Machine-learning estimates for materials that may not exist (not calculations).

a-Ge40As18Sb13Te29 (at.%) was studied in ML-DFT-HSE06 (remark: a learned potential made the glass), where its predicted gap without tail states equals 1.28 eV.
a-(La2O3)0.274(MgO)0.535(SiO2)0.191 was studied in ML-DFT-r2SCAN (remark: a learned potential made the glass), where its predicted gap with tail states equals 3.97 eV.
Within ML-DFT-HSE06, a-Si0.75Al0.25O1.017N0.572 (remark: a learned potential made the glass) is found to have a predicted gap with tail states of 4.68 eV.
a-Al13As5Se32S50 (at.%) was studied in ML-DFT-HSE06 (remark: a learned potential made the glass), where its predicted gap without tail states equals 2.26 eV.
Within ML-DFT-r2SCAN, a-Si0.66Y0.34O1.032N0.532 (remark: a learned potential made the glass) is found to have a predicted gap with tail states of 3.60 eV.
Within ML-r²SCAN+D3, amorphous Ge16Si8Se76 (remark: a learned potential made the glass) is found to have a predicted gap without tail states of 1.83 eV.
a-(SrO)0.654(Ta2O5)0.282(SiO2)0.064 was studied in ML-DFT-r2SCAN (remark: a learned potential made the glass), where its predicted gap with tail states equals 4.02 eV.
Within ML-r²SCAN+D3, a-Ge8Sb46Se34S12 (at.%) (remark: a learned potential made the glass) is found to have a predicted gap without tail states of 1.27 eV.